Estimated by a model fitted to DFT

* Pm-3m RuAl(111) on P4/nmm SrHBr(001): ML-predicted r²SCAN+rVV10 (remark: this method failed a lab check: work of separation) work of separation per unit area 0.69 J/m^2
* HfB2(0001) [P6/mmm]/PrPt2(110) [Fd-3m] interface: ML-predicted r²SCAN+rVV10 work of separation per unit area 4.66 J/m^2
* NiAl(110)/Mo-terminated A15-type Mo3Si(110): ML-predicted r²SCAN+rVV10 (remark: this method has passed no lab check, and failed one on pairs that react) interface separation energy 4.17 J/m^2
* ZrTe5(021) [Cmcm]/RhSi(110) [P2_13] interface: ML-predicted r²SCAN+rVV10 work of separation per unit area 0.99 J/m^2
* Fm-3m VN(100) on I4/mcm Zr2Si(211): ML-predicted r²SCAN+rVV10 work of separation per unit area 3.03 J/m^2
* NdGa2(0001) [P6/mmm]/YNi2(100) [Fd-3m] interface: ML-predicted r²SCAN+rVV10 work of separation per unit area 3.01 J/m^2
* Hf(10-10) [P6_3/mmc]/WN(0001) [P-6m2] interface: ML-predicted r²SCAN+rVV10 work of separation per unit area 5.97 J/m^2
* Fm-3m Ag(100) on I4/mcm Zr2Ni(110): ML-predicted r²SCAN+rVV10 work of separation per unit area 2.69 J/m^2
* WSi2(001) [I4/mmm]/Y2C3(100) [I-43d] interface: ML-predicted r²SCAN+rVV10 work of separation per unit area 2.35 J/m^2
* Mo3Te4(01-12) [R-3]/Cu2SiS3(010) [Cc] interface: ML-predicted r²SCAN+rVV10 (remark: this method failed a lab check: work of separation) work of separation per unit area 0.47 J/m^2
* BaMg2Sb2(0001) [P-3m1]/Ga2O3(0001) [R-3c] interface: ML-predicted r²SCAN+rVV10 work of separation per unit area 2.38 J/m^2
* Rh(100) [Fm-3m]/Ba2PdF6(100) [Cmce] interface: ML-predicted r²SCAN+rVV10 (remark: this method failed a lab check: work of separation) work of separation per unit area 0.95 J/m^2